Surrogate-model predictions

## hexagonal MgB₂(10-11)/trigonal TiS₂(0001)
estimated r2SCAN+rVV10 results
remark: this method failed a lab check: work of separation
ideal work of separation: 1.3 J m⁻²